Neural-network predictions for possibly hypothetical materials (not first-principles results):

N dissolved in Cu at 400 K was studied in ML-r²SCAN, where its ΔG_seg at grain boundaries equals -0.68 eV.